Learned estimates of DFT results (not calculations)

Q: What does ML-r2SCAN+rVV10 give for Ag₂SbTe₂ (space group Pm, no. 6)?
A: The plasma frequency is 3.35 eV.